Surrogate-model predictions

compound & theory & remark & W_sep [J m⁻²] \\
\hline
YNi2(111)/Zr5Al3C(0001) & ML-estimated r²SCAN+rVV10 & - & 4.3 \\
cadmium(0001)/SrPd2(100) & ML-estimated r²SCAN+rVV10 & - & 2 \\
indium disilicate (010)/lead telluride (110) & ML-estimated r²SCAN+rVV10 & - & 1.1 \\
magnesium hydride (110)/boron(10-11) & ML-estimated r²SCAN+rVV10 & - & 2.7 \\
P4132 Mo3Al2C(100) on Fm-3m RbCl(100) & ML-estimated r²SCAN+rVV10 & this method failed a lab check: work of separation & 0.7 \\
niobium monoxide (100)/Ba3P4(100) & ML-estimated r²SCAN+rVV10 & this method failed a lab check: work of separation & 2.8 \\
diiridium phosphide (111)/CsS(010) & ML-estimated r²SCAN+rVV10 & this method failed a lab check: work of separation & 1 \\
tantalum nitride (10-11) (P-62m)/silver(100) & ML-estimated r²SCAN+rVV10 & - & 2 \\